Task: estimate the ML-r2SCAN and HSE06 result for Sr3FeN3 (P21/c).
Answer: static dielectric constant 17.3

Task: estimate the ML-r2SCAN+U result for CoLaTeO6 (No. 6).
Answer: static dielectric constant 13.9

Q: What does ML-r2SCAN+U and HSE06 give for Fe4Al3LaO12 (No. 204)?
A: The static dielectric constant is 20.5.

Task: estimate the ML-r2SCAN meta-GGA result for PaScBa2O6 (No. 12).
Answer: static dielectric constant 25.4

Q: What does ML-r2SCAN meta-GGA give for C6H7NO6S2 (P41)?
A: The static dielectric constant is 4.41.

Q: What does ML-r2SCAN meta-GGA give for YP5 (yttrium pentaphosphide) (No. 11)?
A: The static dielectric constant is 13.6.

Task: estimate the ML-r2SCAN0 result for Be4SeO7 (No. 186).
Answer: static dielectric constant 7.4

Q: What does ML-r2SCAN+U, with HSE06's ε∞ give for TiCuHoLaO6 (No. 4)?
A: The static dielectric constant is 33.5.

Q: What does ML-r2SCAN and HSE06 give for Al2MnSeTe3 (No. 1)?
A: The static dielectric constant is 8.6.

Task: estimate the ML-r2SCAN meta-GGA result for lanarkite-type Pb2O5Mo.
Answer: static dielectric constant 19.7

Q: What does ML-r2SCAN and r2SCAN+rVV10 give for Tl3ThNaRb2Br12 (No. 89)?
A: The static dielectric constant is 9.4.

Q: What does ML-r2SCAN meta-GGA give for Sr3NaSiS3 (No. 50)?
A: The static dielectric constant is 11.0.